compound  space group  system  theory  γ_surf [J/m²]
ZnGa2GeP4(103)  I-42m  -  ML-DFT-r2SCAN  1.0
Y24Al7ScO48  P1  (11-1) surface  ML-DFT-r2SCAN  1.2
RbGeNbS5  P-1  (001) surface  ML-r2SCAN+rVV10  0.2
Cs2NaZrOF5(110)  I4mm  -  ML-DFT-r2SCAN  0.4
Ca3Sb2(001)  C2/m  -  ML-DFT-r2SCAN  0.5
Ba4Nb2O9(11-20)  P-62m  -  ML-DFT-r2SCAN  0.7
FrIBr2(0001)  R-3m  -  ML-r2SCAN+rVV10  0.2
BeMgTe2(110)  I-42d  -  ML-r2SCAN+rVV10  0.5
Sc5Zn(01-12)  R32  -  ML-r2SCAN+rVV10  1.4
Sr3AlAc6O  R3m  (0001) surface  ML-DFT-r2SCAN  0.5
ErPt5Ti2  I4/mmm  (114) surface  ML-DFT-r2SCAN  1.7
RaSr3HfSnO7S  C2/m  (010) surface  ML-DFT-r2SCAN  1.0